A fitted model's guesses for known or invented materials

| Compound | Space group | Method | Estimated bandgap [eV] |
|---|---|---|---|
| Na9Sr3V12As4O48 | P321 | ML-HSE | 2.61 |
| KNaV2Pb2O8 | P2/m | ML-HSE | 4.16 |
| Ga3Sc5O12 | R3 | ML-HSE | 5.76 |
| LuRu3C (lutetium ruthenium carbide) | P1 | ML-HSE | 0.00 |
| Cs2(C3)Br | P4/mbm | ML-HSE | 2.41 |
| Ta4Re3C4 (tantalum rhenium carbide) | I4/mmm | ML-HSE | 0.00 |
| beryllium difluoride (BeF2) | P42/nmc | ML-HSE | 10.20 |
| PbHgNpCl6 (lead mercury neptunium chloride) | P-31c | ML-HSE | 1.90 |